Properties predicted by machine learning for materials that may not exist (not simulated directly):

According to ML-DD-RSH-CAM, Bi-site Pb (Pb$_{\mathrm{Bi}}$) in Bi$_2$Te$_2$Se [R-3m, #166] (remark: further charges may be stable) has a (0/−) level relative to the valence band maximum of 0.00 eV.
According to ML-HSE06, N-site S (S$_{\mathrm{N}}$) in beryllium silicon nitride (BeSiN$_2$) [Pna2$_1$, #33] (remark: further charges may be stable) has a (0/−) level relative to the valence band maximum of 5.69 eV.
According to ML-r2SCAN with HSE06 band edges, In-site Mg (Mg$_{\mathrm{In}}$) in Ba$_2$InO$_3$F [P4/nmm, #129] (remark: further charges may be stable) has a (0/−) level relative to the valence band maximum of 0.68 eV.
According to ML-r2SCAN with HSE06 band edges, Ga on Se's site in Ga2Se3 [Cc] (remark: further charges may be stable) has a (0/−) level relative to the valence band maximum of 1.52 eV.
At the ML-r2SCAN with HSE06 band edges level, P-site Si (Si$_{\mathrm{P}}$) in beryllium diphosphide (BeP$_2$) [C2/c, #15] (remark: further charges may be stable) shows a (0/−) level relative to the valence band maximum of 0.49 eV.
At the ML-r2SCAN level, S-site P (P$_{\mathrm{S}}$) in tungsten disulfide (WS$_2$) [P6$_3$/mmc, #194] (remark: further charges may be stable) shows a (0/−) level relative to the valence band maximum of 0.07 eV.
According to ML-HSE06, N on S's site in SrCd2SiS5 [Pm] (remark: further charges may be stable) has a (0/−) level relative to the valence band maximum of 0.52 eV.
At the ML-HSE06 level, a native S interstitial (S$_{\mathrm{i}}$) in Cs$_2$Mg$_3$S$_4$ [P6$_3$/mmc, #194] (remark: further charges may be stable) shows a (0/−) level relative to the valence band maximum of 2.59 eV.
According to ML-HSE06, a Te antisite on the Si site (Te$_{\mathrm{Si}}$) in Mg$_2$SiTe$_4$ [Pnma, #62] (remark: further charges may be stable) has a (0/−) level relative to the valence band maximum of 1.31 eV.
According to ML-r2SCAN+rVV10 with HSE06 band edges, a K vacancy (V$_{\mathrm{K}}$) in KAgTe [Pnma, #62] (remark: further charges may be stable) has a (0/−) level relative to the valence band maximum of 0.09 eV.
At the ML-HSE06 level, a Cd antisite on the In site (Cd$_{\mathrm{In}}$) in CdIn$_4$P$_4$Se [R3m, #160] (remark: further charges may be stable) shows a (0/−) level relative to the valence band maximum of 0.04 eV.
According to ML-r2SCAN with HSE06 band edges, Si vacancy in Ag4CdSi2O7 [Cc] (remark: further charges may be stable) has a (0/−) level relative to the valence band maximum of 1.12 eV.
At the ML-r2SCAN with HSE06 band edges level, Se-site N (N$_{\mathrm{Se}}$) in La$_2$Ag$_2$O$_2$TeSe [P4mm, #99] (remark: further charges may be stable) shows a (0/−) level relative to the valence band maximum of 0.53 eV.
At the ML-r2SCAN with HSE06 band edges level, Ca-site Li (Li$_{\mathrm{Ca}}$) in CaSi(BO$_3$)$_2$ [R-3, #148] (remark: further charges may be stable) shows a (0/−) level relative to the valence band maximum of 1.82 eV.
According to ML-r2SCAN with HSE06 band edges, Sr-site Li (Li$_{\mathrm{Sr}}$) in strontium dichromate (SrCr$_2$O$_7$) [P4$_2$/nmc, #137] (remark: further charges may be stable) has a (0/−) level relative to the valence band maximum of 1.45 eV.
At the ML-DD-RSH-CAM level, Ga-site Mg (Mg$_{\mathrm{Ga}}$) in Ga$_4$Sb$_3$As [P-43m, #215] (remark: further charges may be stable) shows a (0/−) level relative to the valence band maximum of 0.00 eV.